Task: estimate the ML-RPBE result for a CrSeI(001) slab (Pmmn).
Answer: adsorption energy of H by RPBE 1.06 eV

Q: What does ML-r2SCAN give for a Mg3AgSe2(103) slab (Immm)?
A: The work function is 3.32 eV.